# Learned estimates of DFT results for known or invented materials (not simulated directly)

monoclinic GaSbS4 in P2/m, no. 10 / ML-r2SCAN+rVV10 / electron effective mass: 0.40 m_0
orthorhombic Ge2SeS in Pmc21, no. 26, Se-site vacancy (VSe) / ML-r2SCAN+rVV10 with HSE06 band edges (remark: further charges may be stable) / transition level ε(+/0) measured from the VBM: 0.48 eV